Estimates for ideal, clean interfaces

- film of tetragonal AgLaOS (102) on rhombohedral Ba3Nb2O8 (01-12): estimated r²SCAN+rVV10 work of separation W_sep 0.93 J/m2